Surrogate-model predictions

ML-predicted r²SCAN+rVV10 gives a SnO2(100)/ThSiO4(100) junction an ideal work of separation of 1.02 J m-2. ML-predicted r²SCAN+rVV10 predicts that F-43m GaP(100) on R-3 YI3(0001) has an ideal work of separation of 0.24 J m-2. ML-predicted r²SCAN+rVV10 gives a PaN(111)/GeF2(101) junction (remark: this method failed a lab check: work of separation) an ideal work of separation of 3.11 J m-2. ML-predicted r²SCAN+rVV10 gives an AuZn(100)/As2S3(010) junction (remark: this method failed a lab check: work of separation) an ideal work of separation of 0.74 J m-2.